Compound	Symmetry	Case	Method	Tr(κL)/3 of the isotopically pure material at 300 K (BTE, r2SCAN functional) [W/m-K]
ZnB₂SiSb₄	#82	temperature: 300	ML-r²SCAN+rVV10	43